Estimates, from a fitted model

compound | ML-estimated lattice contribution to the thermal conductivity [W/(m K)]
Te0.7Ge0.3RuSb2 1.67
Pd0.05Sn0.95S2 5.6
CsIn5Se6 0.92
Br9In2Ta3 1.55
RuGe0.07Sb2Te0.93 1.45